Estimates, from a fitted model

Each compound, then its ML-estimated fundamental band gap [eV]
CuSe$_{2}$O is 1.63
Cd$_{0.9}$Te$_{0.1}$O is 2.39
CrOBr0.2Cl0.8 is 2.30
Li$_{2}$ZnSiTe$_{4}$ is 1.88
Na$_{2}$Al$_{2}$SnTe$_{6}$ is 1.31
CsBa$_{0.2}$Hg$_{0.8}$F$_{3}$ is 4.25
CuBiTeCl2 is 1.03
NiS0.9Se0.1 is 0.34
Ba3Mg6Sb2As4 is 1.32
ErIn₀.₉Al₂.₁S₆ is 2.63
Ba(AuSe)$_{2}$ is 2.19
Ag$_{4}$In$_{15}$GaS$_{26}$ is 1.86
Mn$_{0.15}$Co$_{0.85}$Sb$_{3}$ is 0.09
K$_{2}$W$_{3}$I$_{3.96}$Br$_{0.04}$O$_{20}$ is 3.48
NaSb0.96P0.04S2 is 1.77
CaTa$_{0.1}$Mo$_{0.9}$F$_{7}$ is 2.40
TlHoO2 is 2.66
tetragonal CuIn$_{0.7}$Ga$_{0.3}$Se$_{2}$ [I$\bar{4}$2d, #122] is 1.14
CsBa$_{0.3}$Zn$_{3.7}$In$_{5}$Te$_{12}$ is 1.56
Cd$_{0.23}$Ca$_{0.77}$O is 4.36
Ca$_{2}$S(Cl$_{2}$O$_{7}$)$_{2}$ is 7.64
CrAs$_{2}$(PbO$_{2}$)$_{6}$ is 2.40
Al$_{2}$SbAs is 1.69
BiSe$_{0.98}$S$_{0.02}$Br is 1.54